Surrogate-model predictions

compound	method	remark	work of separation per unit area [J m⁻²]
CaH2(001) (Pnma) on a Cu2O(111) (Pn-3m) substrate	ML-predicted r2SCAN+rVV10	-	1.34
Pbcn Mo2C(101) on Cmcm TaB(001)	ML-predicted r2SCAN+rVV10	-	4.95
LiTl(100) (Pm-3m) on a Pb3O4(100) (Pbam) substrate	ML-predicted r2SCAN+rVV10	this method failed a lab check: work of separation	2.4
Fe(100) (Im-3m) on a Sr(10-10) (P63/mmc) substrate	ML-predicted r2SCAN+rVV10	-	1.76
HoTe(100) (Fm-3m) on a Co2Al9(001) (P21/c) substrate	ML-predicted r2SCAN+rVV10	-	1.76
Pnma LaAsTe(001) on P21/c Ba2Bi2O5(100)	ML-predicted r2SCAN+rVV10	-	1.29
RbCaF3(100) (Pm-3m) on a PbSe(100) (Fm-3m) substrate	ML-predicted r2SCAN+rVV10	-	0.55
P4/nmm BaHfN2(001) on F-43m VFeSb(100)	ML-predicted r2SCAN+rVV10	-	1.91
ThGe(100) (Fm-3m) on a Ca3PN(100) (Pm-3m) substrate	ML-predicted r2SCAN+rVV10	this method failed a lab check: work of separation	1.41
NbTe2(20-1) (C2/m) on a Rb2S3(110) (Cmc21) substrate	ML-predicted r2SCAN+rVV10	this method failed a lab check: work of separation	0.3
MgCu2(111) (Fd-3m) on a PtSe2(0001) (P-3m1) substrate	ML-predicted r2SCAN+rVV10	-	1.26
Ta(110) (Im-3m) on a BaO(100) (Fm-3m) substrate	ML-predicted r2SCAN+rVV10	this method failed a lab check: work of separation	1.61
Nb5Te4(110) (I4/m) on a Ta(110) (Im-3m) substrate	ML-predicted r2SCAN+rVV10	-	2.31
TmNiSb(110) (F-43m) on a La2Hf2O7(110) (Fd-3m) substrate	ML-predicted r2SCAN+rVV10	-	1.02
NiF2(101) (P42/mnm) on a Cu2CdSiTe4(110) (I-42m) substrate	ML-predicted r2SCAN+rVV10	-	0.41
Immm Sr2PdO3(001) on R-3m NaYS2(0001)	ML-predicted r2SCAN+rVV10	-	0.76
Fd-3m Pd13Te3(111) on P4/mmm CoPt(101)	ML-predicted r2SCAN+rVV10	-	2.79
FeCo(110) (Pm-3m) on a Pd4S(100) (P-421c) substrate	ML-predicted r2SCAN+rVV10	-	3.5
Pd4S(110) (P-421c) on an Au(111) (Fm-3m) substrate	ML-predicted r2SCAN+rVV10	-	2.65
Cu3Au(111) (Pm-3m) on a BaTe3(101) (P-421m) substrate	ML-predicted r2SCAN+rVV10	this method failed a lab check: work of separation	1.24
Pd7Se2(10-1) (P21/c) on a Cr3C2(001) (Pnma) substrate	ML-predicted r2SCAN+rVV10	-	3.67
IrO2(110) (P42/mnm) on a Ta2AlC(0001) (P63/mmc) substrate	ML-predicted r2SCAN+rVV10	-	5.03
Pm-3m LaMg(110) on Fm-3m KBr(100)	ML-predicted r2SCAN+rVV10	this method failed a lab check: work of separation	0.3
Ru(10-10) (P63/mmc) on a ZrIr3(110) (Pm-3m) substrate	ML-predicted r2SCAN+rVV10	-	5.2
P4/nmm BiOF(001) on R-3c InF3(0001)	ML-predicted r2SCAN+rVV10	-	0.45
Y2BiO2(001) (I4/mmm) on a CuBr(110) (F-43m) substrate	ML-predicted r2SCAN+rVV10	this method failed a lab check: work of separation	1.59
LaRh2(111) (Fd-3m) on a ZnSiO3(110) (C2/c) substrate	ML-predicted r2SCAN+rVV10	this method failed a lab check: work of separation	1.82
Pm-3m ZrRh3(110) on I-42d CaGeN2(110)	ML-predicted r2SCAN+rVV10	this method failed a lab check: work of separation	2.84
Pm-3m TmTl(110) on Pnma Cr3C2(001)	ML-predicted r2SCAN+rVV10	-	3.24
CaHCl(001) (P4/nmm) on an AlP(110) (F-43m) substrate	ML-predicted r2SCAN+rVV10	-	0.32
ZrSi(001) (Cmcm) on a K3As(0001) (P63/mmc) substrate	ML-predicted r2SCAN+rVV10	this method failed a lab check: work of separation	0.86
YbHg(100) (Pm-3m) on a CoPt(001) (P4/mmm) substrate	ML-predicted r2SCAN+rVV10	-	3.19